Neural-network predictions (not first-principles results)

- BaMo₄O₁₆Y₂ (#15): ML-HSE06 high-frequency relative permittivity 3.69
- amorphous 76.5ZnO-17.6Ga₂O₃-5.9GeO₂ (mol%): ML-r²SCAN+rVV10 (remark: a learned potential made the glass) mass density (ρ) 5.32 g cm⁻³